Estimates, from a fitted model

For each compound: ML-estimated a-axis length [Å]; ML-estimated polycrystalline shear modulus [GPa]; ML-estimated bulk modulus [GPa]; ML-estimated θ_D [K]
Nb2Ge0.16As0.84C [P63/mmc, No. 194] = 3.287, 120, 213, 500
barium silver molybdenum oxide (Ba5Ag2Mo3O15) [P63mc, No. 186] = 6.33, 36, 91, 290
Cu8Rh3Sb4 [P63mc] = 5.190, 42, 125, 250
terbium iron germanide (TbFeGe3) [I4mm, No. 107] = 4.354, 48, 98, 310
Nb3Rh0.93Au0.07 intermetallic [Pm-3n, No. 223] = 5.221, 90, 221, 380
SrGd4Ir6 intermetallic [P-6m2, No. 187] = 7.21, 48, 134, 210
titanium hafnium nitride (Ti0.82Hf0.18N) [Fm-3m, No. 225] = 4.635, 190, 292, 710
Ge0.3Sn0.7Sb2Te4 [R-3m] = 4.283, 19, 33.3, 170